Ni₈₇Ti₁₃ glass by ML-r²SCAN (remark: a learned potential made the glass; the modulus is about 15% above a fully relaxed glass's) => Young's modulus (Y) 130 GPa
amorphous Si40Ta31Ti21B8 oxide by ML-r2SCAN+rVV10 (remark: a learned potential made the glass) => Young's modulus (Y) 71 GPa
amorphous Si63Al28Ca9 oxynitride with 53% N by ML-r2SCAN+rVV10 (remark: a learned potential made the glass) => Young's modulus (Y) 164 GPa
amorphous Ga₄₂Se₃₂Ge₂₆ by ML-r2SCAN+rVV10 (remark: a learned potential made the glass) => Young's modulus (Y) 65 GPa
La₄₀Zr₂₉B₂₁Si₁₀ glass by ML-r²SCAN (remark: a learned potential made the glass; the modulus is about 15% above a fully relaxed glass's) => Young's modulus (Y) 50.3 GPa
amorphous Si77C8N15 at 2.215 g/cm³ by ML-r2SCAN+rVV10 (remark: a learned potential made the glass) => Young's modulus (Y) 119 GPa
amorphous Ga₂O₃-ZnO-In₂O₃ (30.1 mol% Ga₂O₃ and 20.3 mol% In₂O₃, balance ZnO) by ML-r2SCAN+rVV10 (remark: a learned potential made the glass) => Young's modulus (Y) 103 GPa
amorphous La₂O₃-GeO₂-Ga₂O₃ (molar ratio 57.1:31.9:10.9) by ML-r2SCAN+rVV10 (remark: a learned potential made the glass) => Young's modulus (Y) 80 GPa